Estimated by a model fitted to DFT

ML-predicted r2SCAN+rVV10 run on Pm-3m VTc(110) on P-3m1 La2O2S(01-11) (remark: this method failed a lab check: work of separation) finished: work per unit area to separate the interface into two free surfaces = 1.57 J m⁻²